monoclinic TaNb2S6 in C2/m, monoclinic by ML-r2SCAN+rVV10 → bulk elastic modulus 45 GPa
LaRh2 on AlGaSb2(001) by ML-r2SCAN with HSE06 band edges (remark: this method failed a lab check) → Schottky barrier to the conduction band 0.3 eV